ML-r2SCAN meta-GGA gives Sc₂Ag₃Fe (space group P6₃/mmc) an energy of the lowest non-ferromagnetic order relative to the ferromagnetic state of -14 meV per magnetic atom.